Estimates from a network trained on simulations (not simulated directly):

According to ML-r2SCAN+rVV10, AgCN4H4 in C2/c has a cohesive energy with SOC of 3.96 eV/atom.